Estimates, from a fitted model

For each compound: ML-estimated band gap [electron volts]; ML-estimated Debye temperature Θ_D [K]
sodium aluminum boride NaAlB14: 1.44 1153
Li3AlSb2: 1.28 315
Rb9Ag2B3C2N8: 3.01 179
Al2Ge3Te5: 0.99 201
B0.99N0.01: 1.88 1393
KSmP2S6: 2.84 226
Ag3SBr0.69I0.31 (Pm-3m): 1.02 141
Ca5P3F: 1.66 411
Na2Ba2Se3 (C2/c): 3.00 207
CdLiSb3S6: 1.79 214
Na2ZrTeO6 (R3): 3.65 562
Ca0.4Sr2.6S0.92O0.06Sb: 1.65 248
cesium tin gallium bromide Cs2Sn0.99Ga0.01Br5.99: 2.94 114
K2BiAgI4.6Br1.4: 1.98 124
AuBr3NO2F13: 2.93 165
Cs2NaYI5.8Cl0.2: 3.92 119
calcium erbium copper selenide CaErCuSe3: 2.05 233
VTmSe2S8: 1.27 202
Mn6Cd6O24H12 (R-3): 2.09 383
Rb0.8K0.2CaF3 (Pm-3m): 10.78 368
CsPbClO2: 3.50 142
Li0.05Cu7.95SiSe6: 1.38 231
zinc mercury selenide Zn0.63Hg0.37Se: 1.08 206
H8AuC2S2N4Cl0.94Br0.06: 2.95 202
copper gallium chromium oxide CuGa0.9Cr0.1O2: 2.72 458
IrP1.8B0.2: 0.95 462
Cu0.21Zn0.79SeO3: 3.03 312
CsEr2Cu2.8Ag0.2S5: 2.12 263
Sn3Ag8Sr2Cs15As13: 0.94 146
B0.6Au0.4F2 (Pnnm): 3.99 166
Bi4Cu8Ge3O20: 2.12 342
Sc3MnAlS7: 2.17 375